Machine-learning estimates, not calculations

| Compound | Symmetry | Case | Theory | Result |
|---|---|---|---|---|
| IGZO (InGaZnO4) | P2/m, No. 10 | Ga-La pair (Ga_Zn–La_In), an ordered alloy | surrogate DFT-HSE06 | binding energy ((Ga_Zn–La_In)^{+} from Ga_Zn^{+} + La_In^{0}, positive means attraction) 0.05 eV |
| germanium (Ge) | - | Au-Si pair (Au_Ge–Si_Ge) | ML-estimated DFT-HSE06 | binding energy (neutral defects, positive means attraction) -0.03 eV |